Estimates for ideal, clean interfaces

Formula; Theory; Remark; Ideal work of separation (W_sep) [J/m2]
Sc2Se3(001) [Fddd] with a Cu2SnTe3(010) [Imm2] overlayer; ML-predicted r²SCAN+rVV10; this method failed a lab check: work of separation; 0.35
Y2C(0001) [R-3m] with a WB(001) [I41/amd] overlayer; ML-predicted r²SCAN+rVV10; -; 3.57
HfO2(110) [Pca21] with a KI(110) [Fm-3m] overlayer; ML-predicted r²SCAN+rVV10; -; 0.71
Ni3P(110) [I-4] with a RhTe(10-11) [P63/mmc] overlayer; ML-predicted r²SCAN+rVV10; -; 2.3
NdHg(100) [Pm-3m] with a NbB(001) [Cmcm] overlayer; ML-predicted r²SCAN+rVV10; -; 3.09
F-43m BN(100) on Fm-3m Rb2PtCl6(100); ML-predicted r²SCAN+rVV10; -; 0.44
Fm-3m Cs2TeCl6(100) on Fm-3m Rb2TeCl6(100); ML-predicted r²SCAN+rVV10; -; 0.18
P6/mmm YGa2(10-11) on I4/mcm Cr5B3(001); ML-predicted r²SCAN+rVV10; -; 3.58